Estimated by a model fitted to DFT

Compound & System & Theory & Remark & Result \\
\hline
α-quartz SiO2 & interstitial Be next to interstitial N & estimated HSE06 & shallow levels aren't counted & energy of the +1/-1 transition below the conduction band bottom 1.16 eV \\
α-Al2O3 & Sn on Al's site next to Zn on Al's site & surrogate HSE06 & shallow levels aren't counted & 0/-2 level below the conduction band minimum 1.82 eV \\